Values estimated by a neural network for real and hypothetical materials (not calculations)

| formula | space group | functional | ε″ (interband, 5 eV) |
|---|---|---|---|
| Pt₂Si (diplatinum silicide) | Fddd | ML-r²SCAN | 8.02 |
| La₄FeGa₁₂ | Im3̄m | ML-r²SCAN | 8.31 |
| CaZnAu | P-62m | ML-r²SCAN | 4.70 |
| La₂Sc₂MnGaCo₆Bi | R3̄m | ML-r²SCAN | 7.82 |
| Ta24Nb13C12N15 | R3m | ML-r²SCAN | 10.2 |
| Ni4SbAs | Cmc21 | ML-r²SCAN | 8.42 |
| TaRh₆Sc₅ | Cmmm | ML-r²SCAN | 13.9 |
| Ba₁₀Zn₅In₁₀Ga₃Ir₂ | I4mm | ML-r²SCAN | 4.38 |
| La₂Pb₉Zn | Cmmm | ML-r²SCAN | 4.84 |
| Hf₅Sn₃S | P6₃/mcm | ML-r²SCAN | 11.5 |
| AuGeSb2 | I-42d | ML-r²SCAN | 7.97 |
| FeCu₆Ge | P6̄m2 | ML-r²SCAN | 7.32 |
| GaCo₅Si₂Mo₂Pt₂ | P6₃/mmc | ML-r²SCAN | 9.2 |
| U4Te3S | Cmmm | ML-r2SCAN+rVV10 | 8.27 |
| La7AlIr2Rh10 | Fmmm | ML-r²SCAN | 9.5 |
| Se₃Ge | Pm3̄m | ML-r²SCAN | 2.43 |